formula  space group  theory  predicted derivative of the smallest direct gap with respect to ln V [eV]
FO4ThV  C2/m  ML-r²SCAN  -1.3
EuGaLa3S7  P6_3  ML-r²SCAN  0.3
Br6K2Pb  C2/c  ML-r2SCAN+rVV10  0.8
cadmium hydrazinium sulfate (Cd(N2H5)2(SO4)2)  P-1  ML-r2SCAN+rVV10  -3.6
Ba3ZnAgF11  Fm-3m  ML-r²SCAN  0.2
Cl4O12W  C2/c  ML-r2SCAN+U  0.1
Ge2O12Re2TiZr  P-1  ML-r2SCAN+U  0.5
Ca3GeNaSe3  Pccn  ML-r2SCAN+rVV10  1.3
AgCoGeS4  Imma  ML-r²SCAN  -0.9
H10N4O8S2Zn  P-1  ML-r2SCAN+rVV10  -3.8
BaO8P2Zr  C2/c  ML-r²SCAN  -1.6
SrMg3O4  Pmmm  ML-r²SCAN  -5.9
Ag2F3H  P-1  ML-r²SCAN  0.3
BiF12La2Rh  P-3  ML-r²SCAN  -1.5
SrGa2O(BO3)2  R32  ML-r²SCAN  -3.6
Bi3ZrNbO9  P21  ML-r²SCAN  2.2
Ca3O3S  I-4m2  ML-r²SCAN  -1.4
O9Sn2Sr3Th  P-3m1  ML-r²SCAN  -10.1
ordered Ca0.2Sr0.8Te  I4/mmm  ML-r2SCAN+rVV10  2.3
CaZrN2  Pnma  ML-r²SCAN  2.0
Y3CuO5  R-3  ML-r²SCAN  -2.2
Cd2F16HfSn2Zr  P-1  ML-r²SCAN  1.8
PbTh3O8  I-43m  ML-r2SCAN+U  -4.0
F8GeZn2  Pmmm  ML-r2SCAN+U  -1.5
Cd4O2SSe  Cm  ML-r2SCAN+rVV10  -1.3
NiO10Te2V2  P-1  ML-r2SCAN+U  1.8
CaO3  Imm2  ML-r²SCAN  -0.4
Ba7CrGa3MgO17P2  P3  ML-r2SCAN+U  -0.9
Ag2BaS2Se2Si  C2  ML-r²SCAN  1.3
O12Te5Tl4  C2/c  ML-r²SCAN  2.2
Ag4Cs4S3Te  P4/m  ML-r2SCAN+rVV10  -1.2